Estimated by a model fitted to DFT

Interstitial Cr (Cr_i) diffusion in polar orthorhombic hafnia (doubly positive) was studied in ML-estimated r²SCAN, where its migration barrier equals 2.86 eV.
The (Zn_Si–Cl_i) defect complex in Si (silicon) was studied in estimated HSE06 (remark: shallow levels aren't counted), where its transition level ε(0/-) measured from the VBM equals 0.48 eV.
In migration by the vacancy mechanism in SiC in F-43m (3C, on Si's site, paired with a vacancy of Si, charge -2) was studied in estimated r²SCAN, where its migration barrier equals 4.06 eV.
Within ML-estimated HSE06, the (Ta_Al–Be_i) defect complex in theta-aluminum oxide is found to have an E_b ((Ta_Al-Be_i) (q = -2) formed from Ta_Al (q = -2) + Be_i (q = 0), energy released on pairing) of 1.43 eV.